## P4/nmm CuMnAs(100) on Fm-3m AcH2(111)
ML-r²SCAN+rVV10 results
remark: this method failed a lab check
work of interfacial separation: 1.75 J/m²

## cubic LiTl(110) on hexagonal InGaO₃(0001)
ML-r²SCAN+rVV10 results
remark: this method failed a lab check
work of interfacial separation: 1.68 J/m²

## P6322 Ni3N(0001) on P42/mnm CrO2(101)
ML-r²SCAN+rVV10 results
remark: this method failed a lab check
work of interfacial separation: 3.08 J/m²

## cubic KF(100) on tetragonal HfSiO₄(100)
ML-r²SCAN+rVV10 results
remark: this method failed a lab check
work of interfacial separation: 0.74 J/m²

## cubic RuAl(111) on rhombohedral Sb₂TeSe₂(0001)
ML-r²SCAN+rVV10 results
remark: this method failed a lab check
work of interfacial separation: 2.42 J/m²

## cubic VN(100) on cubic CsCl(110)
ML-r²SCAN+rVV10 results
remark: this method failed a lab check
work of interfacial separation: 0.42 J/m²

## I41/a BaMoO4(001) on Ia-3 In2O3(110)
ML-r²SCAN+rVV10 results
remark: this method failed a lab check
work of interfacial separation: 1.09 J/m²

## P-6m2 InSe(0001) on Fm-3m LiF(100)
ML-r²SCAN+rVV10 results
remark: this method failed a lab check
work of interfacial separation: 0.21 J/m²

## cubic ScAl₃(100) on trigonal BaSb₂O₆(112̄0)
ML-r²SCAN+rVV10 results
remark: this method failed a lab check
work of interfacial separation: 3.10 J/m²

## R-3m RbHoO2(10-14) on P-421c Pd4S(001)
ML-r²SCAN+rVV10 results
remark: this method failed a lab check
work of interfacial separation: 1.41 J/m²

## F-43m ZnSe(100) on R-3m LaCuO2(01-12)
ML-r²SCAN+rVV10 results
remark: this method failed a lab check
work of interfacial separation: 0.81 J/m²

## P63/mmc V2AlC(0001) on P-62m SrP(10-10)
ML-r²SCAN+rVV10 results
remark: this method failed a lab check
work of interfacial separation: 2.67 J/m²

## hexagonal V₂AlC(0001) on tetragonal TiSb₂(110), lattice match 2
ML-r²SCAN+rVV10 results
remark: this method failed a lab check
work of interfacial separation: 3.59 J/m²

## cubic NbN(100) on tetragonal CaCrO₄(110)
ML-r²SCAN+rVV10 results
remark: this method failed a lab check
work of interfacial separation: 1.82 J/m²

## hexagonal Nb₂GaC(0001) on tetragonal GeO₂(100)
ML-r²SCAN+rVV10 results
remark: this method failed a lab check
work of interfacial separation: 3.90 J/m²

## cubic RuAl(100) on cubic RhSi(100)
ML-r²SCAN+rVV10 results
remark: this method failed a lab check
work of interfacial separation: 5.24 J/m²

## cubic BaS(100) on HfO₂(110) (Pca2₁)
ML-r²SCAN+rVV10 results
remark: this method failed a lab check
work of interfacial separation: 1.04 J/m²

## cubic PbSe(100) on monoclinic Ga₂O₃(100)
ML-r²SCAN+rVV10 results
remark: this method failed a lab check
work of interfacial separation: 0.47 J/m²

## F-43m ZnTe(110) on Fm-3m UN2(110)
ML-r²SCAN+rVV10 results
remark: this method failed a lab check
work of interfacial separation: 0.92 J/m²

## Fm-3m Th(111) on P63/mmc Er(0001)
ML-r²SCAN+rVV10 results
remark: this method failed a lab check
work of interfacial separation: 2.39 J/m²

## trigonal SnS₂(0001) on cubic Si(111), lattice match 2
ML-r²SCAN+rVV10 results
remark: this method failed a lab check
work of interfacial separation: 1.72 J/m²

## Fm-3m VN(100) on F-43m ZnTe(110)
ML-r²SCAN+rVV10 results
remark: this method failed a lab check
work of interfacial separation: 0.44 J/m²

## orthorhombic Cs₂P₃(001) on cubic YPtSb(110)
ML-r²SCAN+rVV10 results
remark: this method failed a lab check
work of interfacial separation: 0.45 J/m²

## trigonal HfS₂(0001) on cubic NbFeSb(110)
ML-r²SCAN+rVV10 results
remark: this method failed a lab check
work of interfacial separation: 0.96 J/m²